Machine-learning estimates for real and hypothetical materials (not first-principles results):

1. CdSe/AlGaSb (31.25% Al) heterostructure, pseudomorphic on InAs(001): ML-HSE06 + SOC estimated energy gap of CdSe 1.32 eV
2. In0.4375Ga0.5625As0.1875P0.8125/InAlP (6.25% In) heterostructure, pseudomorphic on GaAs(001): ML-HSE06 + SOC estimated energy gap of In0.4375Ga0.5625As0.1875P0.8125 1.74 eV
3. InAlP (68.75% In)/InAsP (75% P) heterostructure, pseudomorphic on In0.4375Al0.5625As(001): ML-HSE06 + SOC estimated energy gap of In0.6875Al0.3125P 1.91 eV
4. CdSeTe (81.25% Te)/ZnCdTe (31.25% Zn) heterostructure, pseudomorphic on CdTe(001): ML-HSE06 + SOC estimated energy gap of CdSe0.1875Te0.8125 1.12 eV
5. GaP/In0.1875Ga0.8125As0.625Sb0.375 heterostructure, pseudomorphic on Ge(110): ML-HSE06 + SOC estimated energy gap of GaP 1.72 eV
6. ZnS0.625Se0.0625Te0.3125/AlAsSb (6.25% Sb) heterostructure, pseudomorphic on GaAs(110): ML-HSE06 + SOC estimated energy gap of ZnS0.625Se0.0625Te0.3125 2.01 eV
7. AlGaN (12.5% Al)/In0.0625Al0.8125Ga0.125N heterostructure, pseudomorphic on GaN(0001): ML-HSE06 + SOC estimated energy gap of Al0.125Ga0.875N 3.47 eV
8. In0.375Ga0.625As/Al0.625Ga0.375As on In0.5625Al0.4375P(001): ML-HSE06 + SOC estimated energy gap of In0.375Ga0.625As 0.79 eV
9. GaAs/GaAs0.5625P0.4375 on Ge(110): ML-HSE06 + SOC estimated energy gap of GaAs 1.31 eV
10. GaAs/Si0.90625Sn0.09375 on GaAs(110): ML-HSE06 + SOC estimated energy gap of GaAs 1.28 eV
11. CdS/In0.875Al0.125As0.125P0.875 heterostructure, pseudomorphic on InP0.9375Sb0.0625(001): ML-HSE06 + SOC estimated energy gap of CdS 2.05 eV
12. Zn0.375Mg0.625S0.5625Te0.4375/Al0.25Ga0.75As0.0625Sb0.9375 heterostructure, pseudomorphic on InP(001): ML-HSE06 + SOC estimated energy gap of Zn0.375Mg0.625S0.5625Te0.4375 2.50 eV
13. In0.3125Al0.5625Ga0.125N/GaN heterostructure, pseudomorphic on Mg0.25Zn0.75O(10−10): ML-HSE06 + SOC estimated energy gap of In0.3125Al0.5625Ga0.125N 3.00 eV
14. InGaAs (12.5% In)/Al0.9375Ga0.0625As0.8125P0.1875 heterostructure, pseudomorphic on GaAs(001): ML-HSE06 + SOC estimated energy gap of In0.125Ga0.875As 1.09 eV
15. In0.125Ga0.875N/Mg0.375Zn0.625O on In0.25Al0.75N(10−10): ML-HSE06 + SOC estimated energy gap of In0.125Ga0.875N 2.70 eV
16. InAlP (56.25% In)/Hg0.25Cd0.75S0.375Se0.625 heterostructure, pseudomorphic on In0.012Al0.988As(110): ML-HSE06 + SOC estimated energy gap of In0.5625Al0.4375P 2.18 eV
17. Al0.75Ga0.25P/Al0.5Ga0.5As0.6875P0.3125 on GaAs(001): ML-HSE06 + SOC estimated energy gap of Al0.75Ga0.25P 1.85 eV
18. AlGaN (18.75% Al)/Mg0.3125Cd0.25Zn0.4375O heterostructure, pseudomorphic on GaN(0001): ML-HSE06 + SOC estimated energy gap of Al0.1875Ga0.8125N 3.50 eV
19. AlAs0.875Sb0.125/AlAs0.5Sb0.5 on InP(001): ML-HSE06 + SOC estimated energy gap of AlAs0.875Sb0.125 1.52 eV
20. HgMgS (6.25% Hg)/SiGe (62.5% Ge) heterostructure, pseudomorphic on Si0.25Ge0.75(001): ML-HSE06 + SOC estimated energy gap of Hg0.0625Mg0.9375S 3.66 eV
21. In0.75Al0.125Ga0.125As/Al0.8125Ga0.1875As0.4375Sb0.5625 heterostructure, pseudomorphic on In0.625Al0.375As(001): ML-HSE06 + SOC estimated energy gap of In0.75Al0.125Ga0.125As 0.64 eV
22. Ge/Zn0.5Cd0.5Se0.25Te0.75 heterostructure, pseudomorphic on GaAs(001): ML-HSE06 + SOC estimated energy gap of Ge 0.68 eV
23. InAs/In0.5625Al0.125Ga0.3125As on GaSb(110): ML-HSE06 + SOC estimated energy gap of InAs 0.250 eV
24. GaSb/CdSe heterostructure, pseudomorphic on Zn0.125Mg0.875Se(110): ML-HSE06 + SOC estimated energy gap of GaSb 0.58 eV
25. InP/ZnS0.5Se0.3125Te0.1875 heterostructure, pseudomorphic on GaAs(110): ML-HSE06 + SOC estimated energy gap of InP 1.37 eV
26. GaAs/GaAsSb (37.5% Sb) heterostructure, pseudomorphic on GaAs0.3125P0.6875(001): ML-HSE06 + SOC estimated energy gap of GaAs 1.43 eV
27. Al0.0625Ga0.9375As0.5P0.5/In0.0625Ga0.9375As0.8125P0.1875 heterostructure, pseudomorphic on GaAs(001): ML-HSE06 + SOC estimated energy gap of Al0.0625Ga0.9375As0.5P0.5 1.75 eV
28. HgCdS (25% Hg)/InGaAs (43.75% In) heterostructure, pseudomorphic on Hg0.5Cd0.5S(110): ML-HSE06 + SOC estimated energy gap of Hg0.25Cd0.75S 1.59 eV
29. AlAsP (6.25% P)/Al0.4375Ga0.5625As0.4375P0.5625 heterostructure, pseudomorphic on GaAs(001): ML-HSE06 + SOC estimated energy gap of AlAs0.9375P0.0625 1.99 eV
30. InAlAs (68.75% In)/InP heterostructure, pseudomorphic on CdSe0.6875Te0.3125(001): ML-HSE06 + SOC estimated energy gap of In0.6875Al0.3125As 0.56 eV
31. InPSb (43.75% Sb)/InAlAs (50% In) heterostructure, pseudomorphic on InP(001): ML-HSE06 + SOC estimated energy gap of InP0.5625Sb0.4375 0.527 eV
32. InGaP (31.25% In)/GaAsP (87.5% P) heterostructure, pseudomorphic on AlAs(001): ML-HSE06 + SOC estimated energy gap of In0.3125Ga0.6875P 1.91 eV